Neural-network predictions for materials that may not exist (not simulated directly).

At the ML-r²SCAN level, Sc₅RhZn₄ in P4/mmm shows a longitudinal wave speed c_L of 5.4 km s⁻¹. According to ML-r²SCAN, Sr₂Au₂ZrSe₅ in C2/m has a longitudinal wave speed c_L of 3.3 km s⁻¹. According to ML-r²SCAN, MgNiZn₄ in Pmma has a longitudinal wave speed c_L of 4.6 km s⁻¹. At the ML-r²SCAN level, NiZnGa2 in Cmcm shows a longitudinal wave speed c_L of 4.7 km s⁻¹.